Surrogate-model predictions

## zinc-blende SiGe, antimony-sulfur pair (SbSi–SSi), alloy with ordered site occupancy
ML-predicted HSE results
remark: shallow levels aren't counted
(+1/0) defect level above the top of the valence band: 1.05 eV